Estimates, from a fitted model

Columns: ML-estimated highest zone-centre phonon frequency [THz]; ML-estimated thermal conductivity [W/(m K)]; ML-estimated Vickers hardness [gigapascals]; ML-estimated rigidity modulus [GPa]
Ca0.8Eu0.2B6 = 38.7 18.5 25.7 100
cubic Cs2F6LaNa (space group Fm-3m, #225) = 12.8 0.98 1.53 17
As3HNaO10V = 42.5 2.27 4.55 33
HgGeS3 = 12.9 1.15 1.47 15
Ti0.75Ga0.25FeH1.94 = 36.1 7.5 5.9 71
Ca1.96Mg0.04Co0.97Te0.89O6 = 21.9 2.70 8.5 70
GdPb3Ru = 5.57 6.8 1.98 26
CdH2 = 42.2 3.70 1.34 14